According to ML-r²SCAN+rVV10, Si22.6B8.1Ti5.3Al4.4O29.8N29.8 glass (remark: a learned potential made the glass) has a mean nearest-neighbour bond distance of 1.728 Å.

According to ML-r²SCAN+rVV10, B40.1Zr2.1O44.5N13.3 glass (remark: a learned potential made the glass) has a mean nearest-neighbour bond distance of 1.491 Å.

According to ML-r²SCAN+rVV10, amorphous Zr43Ge29Fe28 oxide (remark: a learned potential made the glass) has a mean nearest-neighbour bond distance of 2.025 Å.

According to ML-r²SCAN+rVV10, Ga-Ba-O glass (cation ratio Ga:Ba = 57:43) (remark: a learned potential made the glass) has a mean nearest-neighbour bond distance of 2.348 Å.

According to ML-r²SCAN+rVV10, amorphous Mg50C50 at 2.778 g/cm³ (remark: a learned potential made the glass) has a mean nearest-neighbour bond distance of 2.121 Å.

At the ML-r2SCAN meta-GGA level, amorphous W48Fe24P15B13 (remark: a learned potential made the glass) shows a mean nearest-neighbour bond distance of 2.640 Å.

At the ML-r2SCAN meta-GGA level, amorphous Co83B10Al7 (remark: a learned potential made the glass) shows a mean nearest-neighbour bond distance of 2.463 Å.

At the ML-r²SCAN+rVV10 level, Si0.788C0.176N0.035:H glass (15 at.% H, 2.494 g/cm3) (remark: a learned potential made the glass) shows a mean nearest-neighbour bond distance of 2.160 Å.

At the ML-r²SCAN+rVV10 level, amorphous Ge74Pb14Si12 oxynitride with 7% N (remark: a learned potential made the glass) shows a mean nearest-neighbour bond distance of 1.912 Å.

At the ML-r²SCAN+rVV10 level, arsenic-sulfur glass (54 at.% As and 46 at.% S) (remark: a learned potential made the glass) shows a mean nearest-neighbour bond distance of 2.336 Å.

At the ML-r²SCAN+rVV10 level, La-Ta-O glass (cation ratio La:Ta = 57:43) (remark: a learned potential made the glass) shows a mean nearest-neighbour bond distance of 2.310 Å.

At the ML-r²SCAN+rVV10 level, amorphous Co58Si28Sr14 oxide (remark: a learned potential made the glass) shows a mean nearest-neighbour bond distance of 2.035 Å.